Yb₄Ge₂S₃O₇ shows an ML-estimated static dielectric constant of around 17.1.
the barium niobium copper oxide Ba₃Nb₂CuO₉ has an ML-estimated low-frequency dielectric constant of 53.
Similarly, the ML-estimated ε_0 of the strontium barium oxide Sr₀.₉₈Ba₀.₀₂O is 17.0.
Li₄Cr₂InNO₈ shows an ML-estimated zero-frequency dielectric constant of around 11.3.